| Compound | Space group | Case | Method | Work function [eV] |
|---|---|---|---|---|
| Rh₂Pd₂RbO₈ (001) surface | Amm2 | - | ML-r2SCAN+U | 3.43 |
| BaNiGe | P4/nmm | (101) surface | ML-r2SCAN meta-GGA | 2.90 |
| RuAl₂Co₃ (100) surface | P4/mmm | - | ML-r2SCAN meta-GGA | 4.24 |
| YAg2Zn3 | P6/mmm | (11-20) surface | ML-r2SCAN meta-GGA | 4.09 |
| YInPd (100) surface | P4/mbm | - | ML-r2SCAN+rVV10 | 3.62 |
| BaZn | P63/mmc | (10-10) surface | ML-r2SCAN meta-GGA | 2.14 |
| ZnRhNi₂ (100) surface | Cmmm | - | ML-r2SCAN meta-GGA | 4.68 |
| ScHf2N3 | Immm | (010) surface | ML-r2SCAN meta-GGA | 1.87 |